# Neural-network predictions for known or invented materials (not calculations)

When lanthanum silver tin oxide (La3AgSnO7) [#173] is calculated with ML-DFT (r2SCAN), the electron polaron coupling constant α is 2.21.

When Rb5Mn2F12 [C2/m] is calculated with ML-r2SCAN+U shifted to the HSE06 gap, the direct absorption edge (α = 10 μm⁻¹) is 5.75 eV.